Output of a DFT surrogate for real and hypothetical materials (not simulated directly)

Q: What does ML-r²SCAN give for Be4ThN4 (P4/nbm)?
A: The estimated band gap is 2.20 eV.

Q: What does ML-r²SCAN+U give for SrMnO2 (Pnma)?
A: The energy of formation is -2.52 eV per atom.

Q: What does ML-HSE give for the strontium manganese tin oxide Sr₃Mn₂SnO₉ (P-3m1, No. 164)?
A: The electronic permittivity is 5.65.

Task: estimate the ML-DD-RSH-CAM result for substitutional nickel on the lutetium site (NiLu) in silver lutetium oxide AgLuO₂ (R-3m, No. 166) (remark: further charges may be stable).
Answer: transition level above valence band (0/-1) 0.84 eV

Task: estimate the ML-r²SCAN result for intermetallic ScTaAl₂ (P4/mmm, No. 123).
Answer: estimated band gap 0.00 eV

Q: What does ML-r²SCAN give for Ba₇Bi₆IrO₁₈ (R-3, No. 148) (remark: without LO-TO splitting)?
A: The top optical phonon is 649 cm⁻¹.

Q: What does ML-r²SCAN+rVV10 give for C3H5N7O7 (Pc)?
A: The hole mass is 12.5 m_e.

Task: estimate the ML-r²SCAN with HSE06's shift result for amorphous Al78Ti12Ce10 oxide (remark: a learned potential made the glass; this method failed a lab check).
Answer: estimated Tauc gap 4.17 eV